Compound & Symmetry & Case & Functional & Remark & Result \\
\hline
Pd3Li2P4 & Ibam, orthorhombic & - & ML-r2SCAN & - & K_0 98 GPa \\
In3Bi4Sb3S13 & Ama2 & - & ML-r2SCAN+rVV10 & - & estimated electronic band gap 1.20 eV \\
V2InLi3S8 & P-42m, tetragonal & - & ML-r2SCAN & - & G-modulus 6.5 GPa \\
ZnBe2N2 & R-3m, rhombohedral & (10-11) slab & ML-r2SCAN & - & valence band maximum below the vacuum level 4.56 eV \\
Mg4GeTe4S & I-4, tetragonal & (121) slab, from the bulk band edges & ML-r2SCAN+rVV10 & - & valence band maximum below the vacuum level 5.27 eV \\
monolayer h-BN on As(0001) & - & - & ML-r2SCAN+rVV10 & - & unrelaxed separation energy per unit area 0.24 J m⁻² \\
Ba5SbTe3 & P2/m & - & ML-r2SCAN+rVV10 & - & G-modulus 13.6 GPa \\
CsScSiTe4 & P21/m & - & ML-r2SCAN+rVV10 & - & enthalpy of formation -0.90 eV per atom \\
Ga2V8Sc3B6N7 & R-3m, rhombohedral & - & ML-PBEsol & - & K_0 250 GPa \\
NdBrF2 & Amm2, orthorhombic & - & ML-r2SCAN+rVV10 & - & hole effective mass m_h* 1.48 m_e \\
cesium pentafluoroaluminate (Cs2AlF5) & Pmn2_1, orthorhombic & - & ML-r2SCAN & - & electron effective mass m* 0.48 m_e \\
LaPO4 & I41/amd & - & ML-r2SCAN & - & K_0 128 GPa \\
La3CoGe2 & Pnma & - & ML-HSE06 & - & estimated electronic band gap 0.00 eV \\
a-B-Si-Li-O (cation ratio B:Si:Li = 56:27:17) & - & - & ML-r2SCAN+rVV10 & a learned potential made the glass & Young's modulus 42.7 GPa \\
BaTi4O9 & Pmmn & Mn on Ti's site & ML-HSE06 & further charges may be stable & donor level (+/0) above E_v 0.70 eV \\
Sr3Si8P14 & P2_1/c, monoclinic & - & ML-r2SCAN & - & ε_inf 9.1 \\